compound & functional & remark & predicted E$_{Tauc}$ [eV] \\
\hline
Si$_{0.52}$Zn$_{0.35}$Hf$_{0.13}$O$_{0.66}$N$_{0.66}$ glass & ML-r2SCAN with HSE06's shift & a learned potential made the glass; this method failed a lab check & 3.86 \\
HfO$_{2}$-La$_{2}$O$_{3}$-B$_{2}$O$_{3}$ glass (molar ratio 76.5:20.4:3.1) & ML-r2SCAN with HSE06's shift & a learned potential made the glass; this method failed a lab check & 5.51 \\
Si$_{0.96}$Ta$_{0.04}$O$_{1.73}$N$_{0.19}$ glass & ML-r2SCAN with HSE06's shift & a learned potential made the glass; this method failed a lab check & 5.36 \\
HfO$_{2}$-SiO$_{2}$-MgO-Al$_{2}$O$_{3}$ glass (molar ratio 66.7:20.5:10.3:2.6) & ML-r2SCAN with HSE06's shift & a learned potential made the glass; this method failed a lab check & 5.73 \\
S$_{34}$Si$_{25}$Te$_{22}$Ga$_{19}$ glass & ML-r2SCAN with HSE06's shift & a learned potential made the glass; this method failed a lab check & 1.57 \\
amorphous W80B20 oxide & ML-r2SCAN with HSE06's shift & a learned potential made the glass; this method failed a lab check & 4.00 \\
Al$_{2}$O$_{3}$-doped Y$_{2}$O$_{3}$ glass (6 mol% Al$_{2}$O$_{3}$) & ML-r2SCAN with HSE06's shift & a learned potential made the glass; this method failed a lab check & 5.23 \\
Ta$_{2}$O$_{5}$-GeO$_{2}$ glass (molar ratio 48.1:51.9) & ML-r2SCAN with HSE06's shift & a learned potential made the glass; this method failed a lab check & 4.91 \\
amorphous Sn63In22Mg11W4 oxide & ML-r2SCAN with HSE06's shift & a learned potential made the glass; this method failed a lab check & 2.61 \\
TiO$_{2}$-La$_{2}$O$_{3}$ glass (molar ratio 66.7:33.3) & ML-r2SCAN with HSE06's shift & a learned potential made the glass; this method failed a lab check & 4.52 \\
amorphous Si4Ge61Te35 & ML-r2SCAN with HSE06's shift & a learned potential made the glass; this method failed a lab check & 0.37 \\
amorphous Ge75Ba25 oxide & ML-r2SCAN with HSE06's shift & a learned potential made the glass; this method failed a lab check & 4.43 \\